Estimated by a model fitted to DFT

- I4/mmm Gd2BiO2(001) on Fm-3m Ir(110): ML-r2SCAN+rVV10 work of separation 3.89 J/m²
- film of orthorhombic Ni2Ge(101) on monoclinic ScTaO4(010): ML-r2SCAN+rVV10 (remark: this method failed a lab check: work of separation) work of separation 1.08 J/m²
- Ti(0001)/LaGaO3(010) (orthorhombic perovskite type) interface: ML-r2SCAN+rVV10 (remark: this method failed a lab check: a work of adhesion's change between two substrates) work of separation 4.89 J/m²
- film of antiperovskite Ti3AlN(111) on cubic LaCd(110): ML-r2SCAN+rVV10 work of separation 2.47 J/m²
- film of tetragonal Ba3In2O6(001) on cubic CuI(110): ML-r2SCAN+rVV10 work of separation 0.5 J/m²
- film of tetragonal Sr2Nb5O9(001) on tetragonal TiAl(101): ML-r2SCAN+rVV10 work of separation 1.8 J/m²
- film of tetragonal SrGa4(103) on α-Ti3SiC2(0001): ML-r2SCAN+rVV10 work of separation 3.09 J/m²
- film of cubic Pd16S7(110) on chalcopyrite CuInTe2(110): ML-r2SCAN+rVV10 (remark: this method failed a lab check: work of separation) work of separation 1.53 J/m²